Task: estimate the ML-r²SCAN with HSE06 band edges result for a Sc-for-Ge substitution in Ag₂GeO₃ in No. 19 (remark: further charges may be stable).
Answer: E_CBM - E(+/0) 1.13 eV

Q: What does ML-r²SCAN give for InPtRuZr in No. 119?
A: The density of states at the Fermi energy is 0.249 per eV per atom.

Task: estimate the ML-r²SCAN result for ZrMn4Ag in F-43m.
Answer: average interband ε₂ between 800 and 2500 nm 48.0

Task: estimate the ML-r²SCAN shifted to the HSE06 gap result for PaRa₂CsO₅ in No. 62.
Answer: direct optical absorption onset E_onset at 1 μm⁻¹ 5.07 eV

Task: estimate the ML-r²SCAN result for GaCuMg₂Ba in No. 107.
Answer: imaginary part of the interband dielectric function at 1.25 eV 25.4

Task: estimate the ML-r²SCAN+rVV10 result for MnNiBi in F-43m.
Answer: Young's modulus of elasticity 118 GPa

Q: What does ML-r²SCAN + SOC give for K2Li2TeSe in P4mm?
A: The conduction-band spin splitting is 0.0 meV.

Q: What does ML-r²SCAN+rVV10 give for Ga₄Li₄K₈Sb₇N in No. 72?
A: The estimated SOC-corrected minimum direct gap is 0.83 eV.

Q: What does ML-r²SCAN+rVV10 give for BiAl₅S in No. 71?
A: The magnetic moment is 0.000 μ_B/atom.

Q: What does ML-r²SCAN+rVV10 give for Pm-3m YMg(100) on I4/mmm Mn3Ga(001)?
A: The smallest cross-interface atomic separation is 2.78 Å.

Q: What does ML-r²SCAN give for Zn₃In₈Ba₃ in No. 71?
A: The imaginary part of the interband dielectric function at 2 eV is 25.4.

Task: estimate the ML-r²SCAN+rVV10 result for the ZrN(100) [Fm3̄m]/TiAlN₂(001) [P4/mmm] [rock salt (100)] interface.
Answer: contact potential difference Φ(ZrN) − Φ(TiAlN₂) 0.44 eV